Neural-network predictions for possibly hypothetical materials (not simulated directly).

ML-r2SCAN+rVV10 with HSE06 band edges predicts that the MoTe2 (0001) (P6_3/mmc)/CuInS2 (101) (I-42d) interface has a valence band step from CuInS2 to MoTe2 of 0.4 eV.